These calculated values have been blurred a little, so none is exact

[approximate HSE06] monoclinic HfO2 [P21/c], Sn on Hf's site next to Sr on Hf's site (remark: some electrons of Sn_Hf–Sr_Hf(-4) may be the host's own): (−2/−4) thermodynamic transition level above the valence band edge = 4.9 eV
[approximate HSE06] monoclinic ZrO2, (Y_{Zr} + C_{O}) complex (remark: C_O–Y_Zr(+5) may not be converged; C_O(+6) may not be converged): association energy (energy cost of separating the pair) for (C_{O}–Y_{Zr})^+5 from C_{O}^+6 + Y_{Zr}^-1 = 1.67 eV
[approximate HSE06] Hf1 O4 Zr1 [#7], (V_{O} + Al_{Hf}) complex, an ordered alloy: (+1/0) thermodynamic transition level above the valence band edge = 4.32 eV
[approximate HSE06] zincblende SiC, (V_{C} + P_{Si}) complex: association energy (energy cost of separating the pair) for EF = Ev + Eg/2 = -0.28 eV
[approximate HSE06] wurtzite GaN [P63mc], C on Ga's site next to Si on Ga's site: association energy (energy cost of separating the pair) for p-type limit, EF = Ev = -0.39 eV
[approximate r2SCAN] AlN [P63mc], Br migration by the interstitial mechanism, wurtzite, charge +1 (remark: In r2SCAN another form that isn't compact lies up to 0.2 eV below the one that the barrier counts from): energy barrier for three-dimensional migration = 1.89 eV
[approximate HSE06] diamond cubic Si [Fd-3m], Te on Si's site next to a vacancy of Si: association energy (energy cost of separating the pair) for (Te_{Si}–V_{Si})^0 from Te_{Si}^+1 + V_{Si}^-1 = 2.88 eV
[approximate HSE06] theta-Al2O3 [#12], (V_{O} + V_{O}) complex (remark: v_O–v_O(+4) has rearranged away from the named sites; v_O–v_O(+4) may not be converged): association energy (energy cost of separating the pair) for (V_{O}–V_{O})^+4 from V_{O}^+2 + V_{O}^+2 = -0.81 eV
[approximate HSE06] BN [F-43m], C on N's site next to S on N's site: association energy (energy cost of separating the pair) for (C_{N}–S_{N})^+1 from C_{N}^0 + S_{N}^+1 = 0.28 eV
[approximate HSE06] zincblende SiGe, (V_{Si} + B_{Si}) complex, an ordered alloy (remark: B_Si–v_Si can rearrange into a lower defect; B_Si(-1) can rearrange into a lower defect): association energy (energy cost of separating the pair) for (B_{Si}–V_{Si})^-2 from B_{Si}^-1 + V_{Si}^-1 = -0.22 eV